Values estimated by a neural network (not simulated directly).

Calculations on P63mc ZnO(10-10) on F-43m InP(110) with ML-r2SCAN+rVV10 with HSE06 band edges yield a VBO (ZnO relative to InP) of -1.51 eV.
With ML-r2SCAN+rVV10 with HSE06 band edges, we obtain for P21/c Ag2SiS3(001) on R-3c Ga2O3(01-12) a VBO (Ag2SiS3 relative to Ga2O3) of 2.06 eV.